Crystal	Space group	Theory	Remark	Result
Ga4 Y2 Zr3	P4$_3$32	ML-DFT (r2SCAN)	-	ΔH$_f$ -0.60 eV per atom
Br7 Cl21 Cu1 Rb8 Tl3	Pmmn	ML-hybrid DFT (HSE06)	-	clamped-ion dielectric permittivity ε(∞) 3.41
melt-quenched amorphous Nb$_{48}$S$_{30}$Te$_{22}$	-	ML-r2SCAN+rVV10	a learned potential made the glass	tensile modulus 71 GPa
Co(0001) on SiC(10−10) (4H structure)	-	ML-r2SCAN+rVV10 with HSE06 band edges	-	electron injection barrier 1.64 eV
β-BaB$_2$O$_4$(11$\bar{2}$0)/tetragonal Cu$_2$WS$_4$(001)	-	ML-r2SCAN+rVV10 with HSE06 band edges	-	valence-band offset (film minus the substrate) -0.58 eV
(021) Ca2 Ni2 Sb1 surface	C2/c	ML-DFT (r2SCAN)	-	workfunction 3.16 eV
Ta impurity in Al at T = 800 K	-	ML-DFT (r2SCAN)	-	ΔG$_{seg}$ (bulk → GB) -0.31 eV
Au3 Mg1 Y5 Zn12	P1	ML-DFT (r2SCAN)	-	ΔH$_f$ -0.47 eV per atom
As1 Ca4 N1 Se1	Pmmm	ML-r2SCAN and r2SCAN+rVV10	-	low-frequency dielectric constant 22.0
crystalline CuIr on ZrO$_2$	-	ML-DFT (r2SCAN)	a learned potential made the glass	unrelaxed work of separation 1.37 J m⁻²
Ba2AgZn	R3m	ML-r2SCAN+rVV10	-	free-carrier plasma frequency 3.09 eV
Zr(0001) bonded to WO$_3$(001)	-	ML-r2SCAN+rVV10	this method failed a lab check	work of separation W$_{sep}$ 3.73 J m⁻²
As2 Co1 Mn1	P$\bar{3}$m1	ML-DFT (r2SCAN)	-	K$_0$ 105 GPa
Os(0001)–1L-PtSe$_2$ interface	-	ML-r2SCAN+rVV10	-	unrelaxed work of separation W$_{sep}$ 1.75 J m⁻²
Mn1 Pt8 Zn2	C2/m	ML-DFT (r2SCAN)	-	K$_0$ 220 GPa
Ba1 I12 La6 Os1	R$\bar{3}$	ML-hybrid DFT (HSE06)	-	estimated energy gap 0.64 eV